Estimates, from a fitted model

Columns: ML-estimated bulk modulus [GPa]; ML-estimated atomic volume [Å³]; ML-estimated room-temperature thermal conductivity [W/(m K)]; ML-estimated heat of formation [eV/atom]
Ru0.07Cr1.93O3 = 221 9.6 11.7 -2.31
Eu4Ge3O9F6 = 109 13.2 4.01 -3.17
TbSnF7 (#4) = 41.1 15.0 2.48 -3.42
HfMoFe (#194) = 181 15.9 15.4 -0.21
GaH2N = 30.8 11.1 11.5 -0.33
TiV2 (#227) = 141 15.3 15.5 -0.05
Ba0.92Ni4Sb9.54Sn2.46 = 77 24 12.2 -0.31
Eu2MgGe2O7 = 90 14.7 3.03 -2.74
BaCe0.94Y0.06O2.925 (#62) = 106 17.0 2.74 -3.53
Fe2Se3 (diiron triselenide) = 34.4 18.2 3.04 -0.35
AgSbCrO = 88 16.1 8.4 -0.82
Hf4N3 = 237 13.2 17.2 -1.70
Zr5AuSb3 = 120 21 9.1 -0.83
AlCO3 = 128 9.0 9.5 -2.39
Cs4SrHf3F18 = 27.2 18.2 0.94 -3.83
Sr13BiSb6ClO5 = 46.3 28 0.99 -1.92
Sb2Fe4O9 = 160 11.3 5.2 -1.61
TeSb = 38.0 32 1.05 -0.12
Sr2NiFeAsO3 = 87 15.7 2.77 -1.98
Sb4Br2S5 = 22.8 26 0.95 -0.40
RbOs3 = 96 21 19.0 0.34
Hf3Si = 135 19.6 5.6 -0.60
LaMn2 = 55 20 3.41 -0.03
EuHg3S4 = 46.5 25 0.81 -0.78